Rough figures, taken from calculations and perturbed at random

We ran approximate DFT-HSE06 on a complex of the F interstitial and Sn substituting for Hf in monoclinic HfO2 (remark: Sn_Hf–F_i can rearrange into a lower defect) and found that its trap level E_t − E_v (−1/−3) is 3.95 eV.
We ran approximate DFT-HSE06 on Si substituting for Al in theta-Al2O3 and found that its trap level E_t − E_v (+1/−1) is 6.07 eV.